# Output of a DFT surrogate (not calculations)

SnIn2ZnAs4 (I-42m, #121)
functional: ML-r²SCANh
ion-clamped dielectric constant: 12

Mg3FeAg4Sn3F22 (P-31c)
functional: ML-HSE
ion-clamped dielectric constant: 2.4

W2CaBa3O10 (P-1, #2)
functional: ML-r²SCAN
optical dielectric constant calculated with r2SCAN: 4.2

C24H16CuF6O4 (P-1, #2)
functional: ML-HSE
ion-clamped dielectric constant: 2.7

Sr(ClO3)2·H2O (P-1, #2)
functional: ML-r²SCAN
optical dielectric constant calculated with r2SCAN: 2.5

Cd2SeS (R3m)
functional: ML-r²SCAN
ion-clamped dielectric constant: 6.1

BeAl2SnN4 (I-4)
functional: ML-r²SCAN
optical dielectric constant calculated with r2SCAN: 5.0

LaVO4 (I41/amd)
functional: ML-HSE
ion-clamped dielectric constant: 3.6

vanadium dioxide (I4/m, #87)
functional: ML-r²SCAN+U and HSE06
ion-clamped dielectric constant: 5.3

Ga24TiSi7C8N24 (Cm)
functional: ML-r²SCAN
optical dielectric constant calculated with r2SCAN: 5.8

Ga5In15SrSeS24 (P-1, #2)
functional: ML-r²SCAN
optical dielectric constant calculated with r2SCAN: 7.2

Bi4O3Se3 (R3m, #160)
functional: ML-r²SCAN and r²SCAN+rVV10
ion-clamped dielectric constant: 12

Pb3(AsO4)2 (C2/c)
functional: ML-r²SCAN and HSE06
ion-clamped dielectric constant: 4.0

Nb3Mg2La3O14 (P3, #143)
functional: ML-r²SCAN
ion-clamped dielectric constant: 4.6

CdB2Se4 (I-4, #82)
functional: ML-r²SCAN
optical dielectric constant calculated with r2SCAN: 7.0

B6Mo2W3O24 (C2/m, #12)
functional: ML-HSE
ion-clamped dielectric constant: 3.7

MoLiCs2F6 (Fm-3m, #225)
functional: ML-r²SCAN+U and HSE06
ion-clamped dielectric constant: 2.4

MnSbTeO6 (P-4c2, #116)
functional: ML-HSE
ion-clamped dielectric constant: 4.3

Si4P12PdPt3 (P321, #150)
functional: ML-r²SCAN
optical dielectric constant calculated with r2SCAN: 21

O6H4Au2N2S2 (Ama2, #40)
functional: ML-HSE
ion-clamped dielectric constant: 3.2

TaY3O7 (P-1, #2)
functional: ML-r²SCAN
ion-clamped dielectric constant: 4.3

Cs2PtCl6 (Fm-3m)
functional: ML-HSE
ion-clamped dielectric constant: 3.1

Gd2BaF8 (Pm-3n, #223)
functional: ML-r²SCAN
optical dielectric constant calculated with r2SCAN: 2.5

InAl3Sc2N6 (Pc, #7)
functional: ML-r²SCAN
optical dielectric constant calculated with r2SCAN: 5.3

zinc thiogallate (P-42m, #111)
functional: ML-r²SCANh
ion-clamped dielectric constant: 5.3

GaInTeSe (P63mc, #186)
functional: ML-r²SCAN
optical dielectric constant calculated with r2SCAN: 8

MgC2N2 (P-43m, #215)
functional: ML-r²SCAN
ion-clamped dielectric constant: 2.1

Si2Ge2MoWO14 (P1)
functional: ML-r²SCAN
ion-clamped dielectric constant: 3.5

GaLuZn3RaO7 (P63mc, #186)
functional: ML-r²SCAN
ion-clamped dielectric constant: 3.9

La2OS2 (P21/c, #14)
functional: ML-r²SCAN
ion-clamped dielectric constant: 5.8

Au10Pb4Rb3Cs11 (P21/c, #14)
functional: ML-r²SCAN
ion-clamped dielectric constant: 7.2

Bi2Zn3S2Cl8 (C2/m)
functional: ML-HSE
ion-clamped dielectric constant: 3.9